Surrogate-model predictions

At the estimated HSE06 level, a complex of phosphorus substituting for hafnium and a hydrogen interstitial in monoclinic HfO2 shows a binding energy (positive if they attract) (between neutral defects) of 3.48 eV.

According to ML-estimated HSE06, Zn on the Ga site beside Si replacing an O atom in β-Ga2O3 (remark: shallow levels aren't counted) has a +1/-1 ionization level above the VBM of 3.03 eV.